Estimates for ideal, clean interfaces

Task: estimate the surrogate r2SCAN+rVV10 result for a Ca2Ta2O7(110)/TiO2(101) [I4_1/amd] stack.
Answer: work of separation 1.19 J/m²

Task: estimate the surrogate r2SCAN+rVV10 result for CuAu(101) on HfN(110) (rock salt structure) (remark: this method has passed no lab check, and failed one on pairs that react).
Answer: work of separation 3.03 J/m²

Task: estimate the surrogate r2SCAN+rVV10 result for an AuSn4(010)/PaAs2(001) stack.
Answer: work of separation 0.96 J/m²

Q: What does surrogate r2SCAN+rVV10 give for P3121 Te(10-10) on I41/amd ScVO4(100)?
A: The work of separation is 0.32 J/m².

Task: estimate the surrogate r2SCAN+rVV10 result for a BAs(110)/BeO(11-20) stack.
Answer: work of separation 0.32 J/m²

Q: What does surrogate r2SCAN+rVV10 give for a CoSn(10-10)/ScSi(111) stack?
A: The work of separation is 2.64 J/m².

Q: What does surrogate r2SCAN+rVV10 give for a TiSi2(021) [Cmcm]/MgBr2(0001) stack (remark: this method failed a lab check: work of separation)?
A: The work of separation is 0.22 J/m².

Task: estimate the surrogate r2SCAN+rVV10 result for Pm-3m ScRh3(111) on P6/mmm YB2(10-11).
Answer: work of separation 3.63 J/m²

Q: What does surrogate r2SCAN+rVV10 give for P21/m MoTe2(001) on I4/mmm Mn2Au(110)?
A: The work of separation is 0.99 J/m².

Task: estimate the surrogate r2SCAN+rVV10 result for a TaNi2(110)/rhombohedral Ga2O3(10-11) stack (remark: this method failed a lab check: work of separation).
Answer: work of separation 2.88 J/m²

Task: estimate the surrogate r2SCAN+rVV10 result for a Co2MnSi(110)/HfN(100) stack.
Answer: work of separation 2.82 J/m²

Task: estimate the surrogate r2SCAN+rVV10 result for a RhSi(100)/V3Ge(100) stack.
Answer: work of separation 4.04 J/m²

Q: What does surrogate r2SCAN+rVV10 give for I4/mmm VNi3(112) on I41/amd YSi2(103)?
A: The work of separation is 3.38 J/m².

Task: estimate the surrogate r2SCAN+rVV10 result for a Cd(0001)/HfSi(210) stack.
Answer: work of separation 1.42 J/m²

Task: estimate the surrogate r2SCAN+rVV10 result for Pm-3m Sc3InN(110) on F-43m ZnTe(100) (remark: this method failed a lab check: work of separation).
Answer: work of separation 1.73 J/m²

Q: What does surrogate r2SCAN+rVV10 give for a Mg2Si(110)/KN3(100) stack?
A: The work of separation is 0.72 J/m².

Task: estimate the surrogate r2SCAN+rVV10 result for a ZnSe(100)/KMgF3(100) stack.
Answer: work of separation 0.61 J/m²

Q: What does surrogate r2SCAN+rVV10 give for P4/mmm NbRu(101) on P63mc BeO(11-20) (remark: this method failed a lab check: work of separation)?
A: The work of separation is 1.2 J/m².

Task: estimate the surrogate r2SCAN+rVV10 result for Pnma PdGe(101) on Pm-3m YbIn(111).
Answer: work of separation 2.31 J/m²

Q: What does surrogate r2SCAN+rVV10 give for Im-3m Cr(100) on Cmce Ga(111)?
A: The work of separation is 3.12 J/m².

Task: estimate the surrogate r2SCAN+rVV10 result for a FeRh(100)/TaC(100) stack.
Answer: work of separation 3.04 J/m²

Q: What does surrogate r2SCAN+rVV10 give for a GaAs(110)/NaI(110) stack?
A: The work of separation is 0.25 J/m².

Task: estimate the surrogate r2SCAN+rVV10 result for a ZrB2(0001)/MoP(10-11) stack.
Answer: work of separation 4.58 J/m²

Q: What does surrogate r2SCAN+rVV10 give for a Cu3NbSe4(100)/NaInS2(10-14) stack?
A: The work of separation is 0.76 J/m².

Task: estimate the surrogate r2SCAN+rVV10 result for a Ta2C(01-11)/V3B2(100) stack.
Answer: work of separation 5.41 J/m²

Q: What does surrogate r2SCAN+rVV10 give for a LaYO3(100)/Ca3WO6(001) stack?
A: The work of separation is 1.44 J/m².

Q: What does surrogate r2SCAN+rVV10 give for P63/mmc C(0001) on Fm-3m ScSe(100)?
A: The work of separation is 0.31 J/m².

Q: What does surrogate r2SCAN+rVV10 give for Immm Nb3B4(001) on P-421m AgYTe2(100) (remark: this method failed a lab check: work of separation)?
A: The work of separation is 1.92 J/m².

Q: What does surrogate r2SCAN+rVV10 give for P42/nmc ZrO2(101) on Cmcm CaSO4(001)?
A: The work of separation is 0.83 J/m².

Task: estimate the surrogate r2SCAN+rVV10 result for a BiTi8O7(010)/bcc W(100) stack.
Answer: work of separation 4.09 J/m²

Q: What does surrogate r2SCAN+rVV10 give for a Rh2P(111)/RbCl(100) stack (remark: this method failed a lab check: work of separation)?
A: The work of separation is 0.47 J/m².

Q: What does surrogate r2SCAN+rVV10 give for the Zn(0001)/ZnTiO3(0001) (ilmenite type) interface (remark: this method failed a lab check: a work of adhesion's change between two substrates)?
A: The work of separation is 0.97 J/m².